Output of a DFT surrogate for materials that may not exist (not first-principles results):

Within ML-r2SCAN+rVV10, melt-quenched amorphous La<sub>17.9</sub>Nb<sub>9.8</sub>Hf<sub>4.6</sub>Bi<sub>2.8</sub>O<sub>64.9</sub> (remark: a learned potential made the glass) is found to have an average coordination number of the cations of 6.52. Within ML-r2SCAN+rVV10, amorphous Hf63La27Si10 oxide (remark: a learned potential made the glass) is found to have an average coordination number of the cations of 6.30.